formula  method  remark  static dielectric constant
amorphous Zn0.56Sn0.25Te0.1Ge0.09O1.44  ML-r2SCAN  a learned potential made the glass  13.9
amorphous Si18As17Se58Te7  ML-r2SCAN  a learned potential made the glass  8.1
amorphous Fe81P19 oxide  ML-r2SCAN  a learned potential made the glass  11.7
amorphous Hf0.83Nb0.17O2.085  ML-r2SCAN  a learned potential made the glass  20.1
amorphous Hf53Al27Si20 oxynitride with 48% N  ML-r2SCAN  a learned potential made the glass  16.5
amorphous Ga4Ge26Se6Te64  ML-r2SCAN  a learned potential made the glass  24.8
amorphous Sr0.37Mg0.33Zr0.3O1.3  ML-r2SCAN  a learned potential made the glass  15.1
amorphous Ta0.35Zn0.36Ba0.18Zr0.11O1.635  ML-r2SCAN  a learned potential made the glass  16.8
amorphous Hf0.63W0.37O2.37  ML-r2SCAN  a learned potential made the glass  14.4
amorphous Zn52Ca34Sn14 oxide  ML-r2SCAN  a learned potential made the glass  13.4
amorphous Ge9La32S10Se49  ML-r2SCAN  a learned potential made the glass  21.7
amorphous La0.73W0.16Si0.11O1.795  ML-r2SCAN  a learned potential made the glass  21.1
amorphous Zn75N19H6 at 2.889 g/cm³  ML-r2SCAN  a learned potential made the glass  18.3
amorphous Zn0.48Ta0.27Si0.25O1.655  ML-r2SCAN  a learned potential made the glass  11.6
amorphous Zr0.41Ti0.34Ta0.25O2.125  ML-r2SCAN  a learned potential made the glass  23.9
amorphous Si44Mg33Ge23 oxide  ML-r2SCAN  a learned potential made the glass  6.62
amorphous Sn72Al17Zn11 oxide  ML-r2SCAN  a learned potential made the glass  13.8
amorphous Sb56Sn29Zn15 oxide  ML-r2SCAN  a learned potential made the glass  14.6
amorphous Te0.7Al0.25P0.05O1.9  ML-r2SCAN  a learned potential made the glass  15.1
amorphous Al41La40Nb19 oxide  ML-r2SCAN  a learned potential made the glass  17.9
amorphous Al0.45Ti0.19Zr0.2La0.16O1.695  ML-r2SCAN  a learned potential made the glass  17.4
amorphous Si57Zn36Sr7 oxide  ML-r2SCAN  a learned potential made the glass  6.98
amorphous Ti72Al28 oxide  ML-r2SCAN  a learned potential made the glass  23.1
amorphous Ga34Sb18Se37Sn11  ML-r2SCAN  a learned potential made the glass  23.0
amorphous Sn53Ga38In9 oxide  ML-r2SCAN  a learned potential made the glass  13.8
amorphous P0.7Al0.3O2.2  ML-r2SCAN  a learned potential made the glass  4.53
amorphous Si88Al7Fe5 oxynitride with 18% N  ML-r2SCAN  a learned potential made the glass  4.99
amorphous Ge78N10H12 at 2.318 g/cm³  ML-r2SCAN  a learned potential made the glass  20.8
amorphous Hf0.61Ti0.2Ta0.19O2.095  ML-r2SCAN  a learned potential made the glass  20.6
amorphous Ga0.37In0.35Zn0.28O1.36  ML-r2SCAN  a learned potential made the glass  13.7
amorphous Nb58Ti42 oxynitride with 13% N  ML-r2SCAN  a learned potential made the glass  30.0
amorphous Si0.53Na0.47O1.295  ML-r2SCAN  a learned potential made the glass  5.87